These calculated values have been blurred a little, so none is exact

θ-Al2O3 (C2/m), F on O's site next to Mg on Al's site by approximate DFT-HSE06 → transition level above valence band (+1/0) -0.18 eV
monoclinic hafnia (P2₁/c, #14), substitutional Ba impurity at the Hf site (Ba_Hf) by approximate DFT-HSE06 (remark: the host may rearrange around Ba_Hf(+1); a lower state of Ba_Hf(+1) may be missing; the host may rearrange around Ba_Hf(0)) → transition level above valence band (+1/0) 0.74 eV
α-quartz SiO2 (P3221), P on Si's site next to a vacancy of Si by approximate DFT-HSE06 (remark: P_Si–v_Si(+1) may not be converged) → transition level above valence band (+1/0) 2.14 eV
hexagonal La2O3 (P-3m1), Sr on La's site next to Sr on La's site by approximate DFT-HSE06 (remark: the host may rearrange around Sr_La–Sr_La(0)) → transition level above valence band (0/-2) 0.83 eV
monoclinic ZrO2 (P21/c), La on Zr's site next to Si on Zr's site by approximate DFT-HSE06 → transition level above valence band (0/-1) 1.32 eV
Si (silicon), C-Sb pair (C_Si–Sb_Si) by approximate DFT-HSE06 → transition level above valence band (0/-1) 0.85 eV